Surrogate-model predictions

α-quartz O2Si [P3221], N–vacancy pair moving on the O sublattice, net charge 0
functional: ML-estimated r2SCAN
migration barrier: 4.48 eV

Si, Pt_Si–Be_i pair
functional: ML-predicted HSE06
binding energy (positive if bound) for (Pt_Si–Be_i)^× from Pt_Si^× + Be_i^×: 1.22 eV

C [Fd-3m], N on C's site next to interstitial Na
functional: ML-predicted HSE06
binding energy (positive if bound) for E_F at the VBM: -1.13 eV

SiC [P63mc], La migration by the vacancy mechanism, 4H, on C's site, paired with a vacancy of C, charge +3
functional: ML-estimated r2SCAN
migration barrier: 5.43 eV

AsGa, C_Ga–Se_As pair
functional: ML-estimated HSE06
binding energy (positive if bound) for (C_Ga–Se_As)^× from C_Ga′ + Se_As^•: 1.03 eV

SeZn, Nb_Zn–Li_i pair
functional: estimated HSE06
remark: shallow levels aren't counted
(2+/+) CTL above the VBM: 1.47 eV

HfZrO4 [Pc], Cd on Zr's site next to Sc on Hf's site, an ordered alloy
functional: ML-HSE06
binding energy (positive if bound) for (Cd_Zr–Sc_Hf)^× from Cd_Zr^× + Sc_Hf^×: 0.69 eV

HfO4Si [I41/amd], Hf monovacancy adjacent to interstitial vanadium
functional: ML-estimated HSE06
remark: shallow levels aren't counted
(3-/4-) CTL above the VBM: 7.09 eV